Surrogate-model predictions

* trigonal MgCl₂(0001) on a hexagonal CaAgAs(101̄0) substrate: ML-estimated r2SCAN+rVV10 work of separation 0.3 J m⁻²
* bcc Cs(100) on a monoclinic NdSe₂(100) substrate: ML-estimated r2SCAN+rVV10 (remark: this method failed a lab check: work of separation) work of separation 0.9 J m⁻²